Approximate values: calculated results with some random noise added.

For the association energy ((Li_{Ga}–Zn_{Ga}) (q = -3) from Li_{Ga} (q = -2) + Zn_{Ga} (q = -1), > 0 is attractive) of Ga-site Li adjacent to Ga-site Zn in beta-Ga2O3, approximate DFT-HSE06 yields -0.94 eV.
The approximate DFT-HSE06 data give the association energy (neutral defects, > 0 is attractive) for a Si antisite on the C site adjacent to F at an interstitial site in 4H-SiC (P6_3mc) as about 2.09 eV.
Our approximate DFT-r2SCAN estimate of the migration energy along [0 0 1] for Li interstitial migration in α-quartz GeO2 (charge state +1) is about 0.22 eV.
Approximate DFT-HSE06 | Cu-site Na adjacent to H at an interstitial site in cuprite (Cu2O) | association energy (neutral defects, > 0 is attractive) | 0.6 eV
In approximate r²SCAN+rVV10 with HSE06 band edges, the barrier height for electrons going from the bottom layer to the top layer associated with MoSeS on WTeS is 0.3 eV.
Using approximate r²SCAN+rVV10, we find that the unrelaxed W_sep for monolayer WSe2 on Ru(0001) is 1.45 J/m2.
Next is Ga-site Ge adjacent to F at an interstitial site in hexagonal GaN (remark: F_i can rearrange into a lower defect), where approximate DFT-HSE06 puts the association energy (neutral defects, > 0 is attractive) at about 3.03 eV.
The E_m in the (2 0 -1) plane (upper bound) for Zn interstitial migration in β-Ga2O3 (charge state +2), according to approximate DFT-r2SCAN, is 1.30 eV.
Checked the approximate DFT-r2SCAN energy of the lowest-lying structure found with net charge 0 and pair distance 5.67 Å, referenced to the closest pair for Ga-site Mg adjacent to Ga-site Si in ZB GaAs and got about 0.17 eV.
Q: What is the approximate DFT-r2SCAN free energy of solute segregation to grain boundaries for vanadium in Ni at 850 K? A: -0.58 eV.
Approximate PBE0 trap level E_t − E_v (+/0) for Ga on Hf's site in HfZrO4 (Pc, an ordered alloy) (remark: the host may rearrange around Ga_Hf(+1)): 1.04 eV.
In the case of Mg on Ga's site next to N on O's site in β-Ga2O3 (C2/m), the association energy (Fermi level at the host's own trapped hole's level, > 0 is attractive) from approximate DFT-HSE06 is about 1.43 eV.
The value we adopt for the approximate DFT-HSE06 trap level E_t − E_v (0/-) of S on a lattice site adjacent to Cl at an interstitial site in Si-I (remark: the host may rearrange around S_Si–Cl_i(-1); at or just beyond a band edge in HSE06) is 1.1 eV.
For a system consisting of InP(001) with a VRh3 overlayer (remark: this method failed its lab check), the approximate r²SCAN with HSE06 band edges p-SBH is 0.67 eV.
Our approximate r²SCAN+rVV10 with HSE06 band edges estimate of the p-SBH for the TaC(100)/1L MoTe2 junction (remark: this method failed a lab check: a barrier's change between two contacts, against spectra) is 1.1 eV.
